Calculated results with some random noise added

1. monoclinic zirconia (No. 14), Ca-Ta pair (Ca$_{\mathrm{Zr}}$–Ta$_{\mathrm{Zr}}$): approximate HSE06 (remark: the host may rearrange around Ca_Zr–Ta_Zr(+1); the host may rearrange around Ca_Zr(0)) E$_{bind}$ (positive means attraction) for (Ca$_{\mathrm{Zr}}$–Ta$_{\mathrm{Zr}}$)$^{1+}$ formed from Ca$_{\mathrm{Zr}}^{0}$ + Ta$_{\mathrm{Zr}}^{1+}$ -0.01 eV
2. beta-silicon nitride (No. 176), Hf-vacancy pair (Hf$_{\mathrm{Si}}$–V$_{\mathrm{N}}$): approximate HSE06 E$_{bind}$ (positive means attraction) for (Hf$_{\mathrm{Si}}$–V$_{\mathrm{N}}$)$^{1+}$ formed from Hf$_{\mathrm{Si}}^{0}$ + V$_{\mathrm{N}}^{1+}$ 1.21 eV
3. α-quartz silica (No. 154), Al-Al pair (Al$_{\mathrm{Si}}$–Al$_{\mathrm{Si}}$): approximate HSE06 E$_{bind}$ (positive means attraction) for Fermi level at the conduction band minimum -1.45 eV
4. diamond-cubic Ge (Fd-3m), P on Ge's site next to Sn on Ge's site: approximate HSE06 E$_{bind}$ (positive means attraction) for (P$_{\mathrm{Ge}}$–Sn$_{\mathrm{Ge}}$)$^{1+}$ formed from P$_{\mathrm{Ge}}^{1+}$ + Sn$_{\mathrm{Ge}}^{0}$ 0.3 eV